Machine-learning estimates, not calculations

Task: estimate the ML-estimated DFT-r2SCAN result for hafnium diffusing interstitially in ZrO2 in P4_2/nmc (tetragonal, q = +2).
Answer: migration barrier 2.02 eV